Approximate values from a learned model.

ML-r²SCAN+rVV10 run on Sc₅Bi₄Se [No. 139], (110) facet finished: γ_surf = 0.60 J/m²